Every entry in this file is a machine-learned estimate of what the listed functional would return, not a calculated or measured result. Some random noise has been added.

The short answer is that the ML-estimated r²SCAN dopant segregation energy for the a-Sn0.6Zn0.4O1.6/Si(100) heterointerface hosting one Zr atom in an interstitial position (remark: an idealized interface; a learned potential made the glass) is -3.57 eV.
The best-site segregation energy (interface minus semiconductor interior) for an interface between CoSi2 and SiGe(100) containing Al on a host lattice site (remark: an idealized interface), according to ML-estimated r²SCAN, is about -0.9 eV.
As for a single Cu interstitial at the interface of Gd3Si5 on SiGe(100) (remark: an idealized interface), the energy of segregation (dopant at the optimal interface site minus dopant in the semiconductor) with ML-estimated r²SCAN comes out at -2.3 eV.
For a system consisting of a single C atom replacing Si sitting between the a-Ta0.7Ga0.3O2.2 film and the Si(100) surface (remark: an idealized interface; a learned potential made the glass), the ML-estimated r²SCAN segregation energy (best interface site versus semiconductor bulk, negative values favour pile-up) is -1.1 eV.
For an interface between HfSi2 (C49) and Ge(100) containing Co at an interstitial site (remark: an idealized interface), the segregation energy (final minus initial energy as the dopant leaves the semiconductor interior for the best interface site) expected from ML-estimated r²SCAN is -3.0 eV.
If ML-estimated r²SCAN is used for N on the Si sublattice at the interface between Sc3Si5 and Si(100) (remark: an idealized interface), the resulting bulk-to-interface transfer energy (dopant energy at the best interface site minus that in the semiconductor) is -3.05 eV.
ML-estimated r²SCAN puts the interface segregation energy for Al at an interstitial site at the interface of LaSe (relaxed from COD 1539378) on Si(111) (remark: an idealized interface) at -2.5 eV.
With exchange and correlation described by ML-estimated r²SCAN, the segregation energy (best interface site versus semiconductor bulk, negative values favour pile-up) for one Mg atom in place of a host Si atom at the buried interface of Ru (hcp)-covered Si(110) (remark: an idealized interface) is -3.4 eV.
In the ML-estimated r²SCAN description of substitutional Al sitting between the BaGe film and the Si(100) surface (remark: an idealized interface), the interfacial segregation energy (energy at the preferred interface site, taking the semiconductor interior as zero) is -0.6 eV.
Question: For an interstitial Ag atom at the buried interface of a-Hf0.7Al0.3O1.59N0.18-covered SiGe(100) (remark: an idealized interface; a learned potential made the glass), what is the dopant segregation energy in ML-estimated r²SCAN? Answer: about -2.05 eV.
At the ML-estimated r²SCAN level, the segregation energy (minimum dopant energy over interface sites minus its energy within the semiconductor) for Mo at an interstitial site where Zr2Si (relaxed from COD 2310931) meets Si(111) (remark: an idealized interface) is about -2.59 eV.
